RbTl2PuF6 in C2/m
functional: ML-r2SCAN meta-GGA
m_e*: 0.58 m_e

CuAu2PS4 in #1
functional: ML-r2SCAN meta-GGA
m_e*: 0.46 m_e

KSrCl3 in P4/mbm
functional: ML-r2SCAN meta-GGA
m_e*: 0.46 m_e

Hg3SnSe2F6 in #164
functional: ML-r2SCAN+rVV10
m_e*: 0.57 m_e

C8H4SNbO2 in #14
functional: ML-r2SCAN+rVV10
m_e*: 5.1 m_e

Mn4H3Se2N2Br in #4
functional: ML-r2SCAN+rVV10
m_e*: 3.0 m_e

Sr3Cu32MoO23 in #14
functional: ML-r2SCAN meta-GGA
m_e*: 2.12 m_e

Rb4CeO4 in #12
functional: ML-r2SCAN+rVV10
m_e*: 13.7 m_e

Sr2Hf3In6RhW4O24 in #8
functional: ML-r2SCAN+U
m_e*: 1.56 m_e

BiSc3Te6 in P2/m
functional: ML-r2SCAN+rVV10
m_e*: 0.78 m_e

LiP3H2 in #178
functional: ML-r2SCAN meta-GGA
m_e*: 0.64 m_e

Ca2Th3H5O10 in #10
functional: ML-r2SCAN+U
m_e*: 1.51 m_e

ScAgAs2S5 in #36
functional: ML-r2SCAN+rVV10
m_e*: 0.53 m_e

FrK2Ag3P2 in R-3m
functional: ML-r2SCAN+rVV10
m_e*: 0.30 m_e

FrTlF3 in #148
functional: ML-r2SCAN meta-GGA
m_e*: 0.73 m_e

CsNaTl4Cl6 in #199
functional: ML-r2SCAN+rVV10
m_e*: 0.80 m_e